Learned estimates of DFT results for known or invented materials.

Within ML-r²SCAN, amorphous SiO$_{2}$/HfO$_{2}$ with a mixed-oxide dipole layer (50% Ca, 50% Cs, 3.6×10¹⁴ cations/cm²) (remark: a learned potential made the glass; this method failed a lab check; the HfO2 is largely crystalline) is found to have a threshold shift of -1.590 V.
a-SiO$_{2}$/(Ra,V)O$_{x}$/a-HfO$_{2}$ (Ra:V = 75:25 in the interlayer) was studied in ML-r²SCAN (remark: a learned potential made the glass; this method failed a lab check; the HfO2 is largely crystalline), where its threshold shift equals -1.015 V.
Within ML-r²SCAN, a-SiO$_{2}$/(Al,Po)O$_{x}$/a-HfO$_{2}$ (Al:Po = 75:25 in the interlayer) (remark: a learned potential made the glass; this method failed a lab check; the HfO2 is largely crystalline) is found to have a threshold shift of -0.397 V.
a-SiO$_{2}$/(Ba,La)O$_{x}$/a-HfO$_{2}$ (Ba:La = 75:25 in the interlayer) was studied in ML-r²SCAN (remark: a learned potential made the glass; this method failed a lab check; the HfO2 is largely crystalline), where its threshold shift equals -1.213 V.
a-SiO$_{2}$/(Cs,Na)O$_{x}$/a-HfO$_{2}$ (Cs:Na = 50:50 in the interlayer) was studied in ML-r²SCAN (remark: a learned potential made the glass; this method failed a lab check; the HfO2 is largely crystalline), where its threshold shift equals -2.055 V.
Within ML-r²SCAN, a-SiO$_{2}$/(Bi,Nb)O$_{x}$/a-HfO$_{2}$ (Bi:Nb = 75:25 in the interlayer) (remark: a learned potential made the glass; this method failed a lab check; the HfO2 is largely crystalline) is found to have a threshold shift of -0.576 V.
Within ML-r²SCAN, a-SiO$_{2}$/(Sr,Mg)O$_{x}$/a-HfO$_{2}$ (Sr:Mg = 75:25 in the interlayer) (remark: a learned potential made the glass; this method failed a lab check; the HfO2 is largely crystalline) is found to have a threshold shift of -1.007 V.
a-SiO$_{2}$/(Nb,Sc)O$_{x}$/a-HfO$_{2}$ (Nb:Sc = 75:25 in the interlayer) was studied in ML-r²SCAN (remark: a learned potential made the glass; this method failed a lab check; the HfO2 is largely crystalline), where its threshold shift equals -0.144 V.
a-SiO$_{2}$/(Ge,Sr)O$_{x}$/a-HfO$_{2}$ (Ge:Sr = 75:25 in the interlayer) was studied in ML-r²SCAN (remark: a learned potential made the glass; this method failed a lab check; the HfO2 is largely crystalline), where its threshold shift equals -0.407 V.
a-SiO$_{2}$/(La,Sr)O$_{x}$/a-HfO$_{2}$ (La:Sr = 75:25 in the interlayer) was studied in ML-r²SCAN (remark: a learned potential made the glass; this method failed a lab check; the HfO2 is largely crystalline), where its threshold shift equals -0.815 V.
Within ML-r²SCAN, amorphous SiO2/HfO2 with an oxide layer of 75% V and 25% Ga (remark: a learned potential made the glass; this method failed a lab check; the HfO2 is largely crystalline) is found to have a threshold shift of -0.105 V.
a-SiO$_{2}$/(Pb,Ta)O$_{x}$/a-HfO$_{2}$ (Pb:Ta = 75:25 in the interlayer) was studied in ML-r²SCAN (remark: a learned potential made the glass; this method failed a lab check; the HfO2 is largely crystalline), where its threshold shift equals -0.729 V.